Estimated by a model fitted to DFT

ML-r2SCAN+rVV10 run on monoclinic CuAl (10-1)/trigonal SrMg2Bi2 (0001) stack (remark: this method failed a lab check: work of separation) finished: W_sep = 1.52 J m⁻²
ML-r2SCAN+rVV10 run on P41212 Ti5Si4(101) on Pm-3n V3Si(100) finished: W_sep = 4.13 J m⁻²
ML-r2SCAN+rVV10 run on orthorhombic Cu3Ge (100)/tetragonal CrO2 (100) stack finished: W_sep = 1.26 J m⁻²
ML-r2SCAN+rVV10 run on Al (001) on CrB-structured NbB (010) (remark: this method has passed no lab check, and failed one on pairs that react) finished: W_sep = 3.47 J m⁻²
ML-r2SCAN+rVV10 run on Pm-3m CoGa(110) on P21/m ZrTe3(10-1) finished: W_sep = 1.28 J m⁻²
ML-r2SCAN+rVV10 run on body-centered cubic V (100)/hexagonal Ti (10-10) stack finished: W_sep = 4.44 J m⁻²
ML-r2SCAN+rVV10 run on antifluorite Rh2P (111)/hexagonal Ti (0001) stack finished: W_sep = 4.47 J m⁻²
ML-r2SCAN+rVV10 run on hexagonal Ta2AlC (0001)/body-centered cubic Li (110) stack finished: W_sep = 2.47 J m⁻²
ML-r2SCAN+rVV10 run on Pt (001) on α-MoB-structured WB (112) (remark: this method has passed no lab check, and failed one on pairs that react) finished: W_sep = 4.62 J m⁻²
ML-r2SCAN+rVV10 run on cubic ScPt3 (111)/rhombohedral NiS (11-20) stack finished: W_sep = 2.27 J m⁻²
ML-r2SCAN+rVV10 run on Ag (001) on CuAl2-structured W2B (101) (remark: this method has passed no lab check, and failed one on pairs that react) finished: W_sep = 2.98 J m⁻²
ML-r2SCAN+rVV10 run on hexagonal LiPd (10-10)/tetragonal AgAlSe2 (101) stack (remark: this method failed a lab check: work of separation) finished: W_sep = 1.66 J m⁻²